Output of a DFT surrogate for known or invented materials (not first-principles results).

| formula | space group | system | functional | remark | result |
|---|---|---|---|---|---|
| glassy HfO₂-SiO₂-Ta₂O₅ (37.3 mol% SiO₂ and 13 mol% Ta₂O₅, balance HfO₂) | - | - | ML-r²SCAN | a learned potential made the glass | static k value 11.6 |
| RhGa2Al | Cmcm | - | ML-r²SCAN | - | ΔEf -0.49 eV per atom |
| MgAs₂ | P4₃2₁2 | substitutional Ge on the As site (Ge_As) | ML-r²SCAN with HSE06 band edges | further charges may be stable | (−/0) level relative to the valence band maximum 0.79 eV |
| ZrSiSe contact to single-layer PbI₂ | - | - | ML-r²SCAN+rVV10 | - | work of separation without relaxation 0.21 J/m² |
| YBSe₃ | R3̄ | - | ML-r²SCAN | - | modulus of rigidity 10.1 GPa |
| ZrSnO₄ | I4₁/a | interstitial Zr (Zrᵢ) diffusion, ion charge: 4, path: the easiest | ML-HSE06 on a learned potential's paths | - | migration energy 2.52 eV |
| rhombohedral GeTe (112̄0) with a RbAu (110) overlayer, fit 2 | - | - | ML-r²SCAN+rVV10 with HSE06 band edges | - | valence-band edge of RbAu above that of GeTe -0.17 eV |
| LiNbO2 | P63/mmc | - | ML-r²SCAN | - | static dielectric constant 15.1 |
| glassy Al₀.₄₅Hf₀.₄₃Si₀.₁₂O₀.₇₁N₀.₇₁ | - | - | ML-r²SCAN with HSE06's shift | a learned potential made the glass; this method failed a lab check | estimated Tauc gap 3.82 eV |
| BeCu on diamond(001) | - | - | ML-r²SCAN with HSE06 band edges | this method failed a lab check | Ec − EF at the interface 4.53 eV |
| bilayer TaTiTe₃ | - | - | ML-r²SCAN+rVV10 | this method failed a lab check | ideal work of separation 0.348 J/m² |
| TiHg₂Se₃ | Imm2 | Hg interstitial (Hgᵢ) | ML-HSE06 | further charges may be stable | (0/+) level relative to the valence band maximum 0.90 eV |
| Ca₂Ag₂SbZn | P3m1 | - | ML-r²SCAN | - | ΔEf -0.54 eV per atom |
| Hf5N6 | Cmcm | (130) surface | ML-r²SCAN | - | work function 2.34 eV |
| Ca₂CoNi₄In₂ | I4/mmm | - | ML-r²SCAN | - | unscreened plasma frequency 3.41 eV |
| MgRh₃C | Pm3̄m | (Mg_Rh + Rh_Mg) defect complex, charge: 0 | ML-r²SCAN | - | energy cost of swapping two nearby atoms 2.49 eV |